At the ML-r2SCAN level, the interface between V3Rh and CdZnTe2(001) shows a γ_int of 1.29 J/m².
According to ML-r2SCAN, the interface between Pt7Cu and Ga2AsSb(110) has a γ_int of -0.59 J/m².
At the ML-r2SCAN level, Ni on Ge(110) shows a γ_int of 0.28 J/m².
According to ML-r2SCAN, BaGe on ZnO(0001) has a γ_int of -1.12 J/m².